Crystal, Symmetry, System, Method, Result
HgTi(BO3)2, R-3, at T = 300 K, ML-r²SCAN+U, monoisotopic lattice thermal conductivity 4.5 W/(m·K)
Zn6ReO8, Fm-3m, at T = 300 K, ML-r²SCAN+U, monoisotopic lattice thermal conductivity 3.03 W/(m·K)
AgBe4P3, Cmcm, temperature: 300, ML-DFT (r2SCAN), "κ_L (avg., isotopically pure, 300 K, r2SCAN-BTE) 5.9 W/(m·K)"
BeAl2SiO6, P-1, -, ML-DFT (r2SCAN), "κ_L (avg., isotopically pure, 300 K, r2SCAN-BTE) 31.2 W/(m·K)"
sodium metatantalate (NaTaO3), R-3c, -, ML-DFT (r2SCAN), "κ_L (avg., isotopically pure, 300 K, r2SCAN-BTE) 5.4 W/(m·K)"
LiInSiP8S10, Imma, temperature: 300, ML-r²SCAN+rVV10, "κ_L (avg., isotopically pure, 300 K, r2SCAN-BTE) 0.95 W/(m·K)"
Zn3Ga3AgSe4O4, P-1, temperature: 300, ML-DFT (r2SCAN), "κ_L (avg., isotopically pure, 300 K, r2SCAN-BTE) 1.90 W/(m·K)"
SmScS3, Pnma, at 300 K, ML-r²SCAN+rVV10, monoisotopic lattice thermal conductivity 2.48 W/(m·K)